Estimates from a network trained on simulations for real and hypothetical materials (not simulated directly):

Ga2BaTe2S2 (Cccm), temperature: 300 K / ML-r²SCAN+rVV10 / κL (isotopically pure): 1.91 W/m·K
NbNi3 on a SiGe(001) substrate / ML-r²SCAN with HSE06 band edges (remark: this method failed a lab check) / barrier height ΦBn: 0.65 eV
Ba0.5Pb0.5SnO3/Ba0.5Pb0.5TiO3 on PbSnO3(001) / an ML model of a dielectric-dependent hybrid + SOC (remark: this method failed a lab check) / hole barrier from the first layer into the second layer: -0.70 eV
BiCo2As2PO12 (P2), native O interstitial / an ML model of the study of a defect (r²SCAN, against HSE06's band edges) (remark: further charges may be stable) / defect formation energy (DFE) with EF at the center of the band gap, under defect-favoring growth conditions: 2.52 eV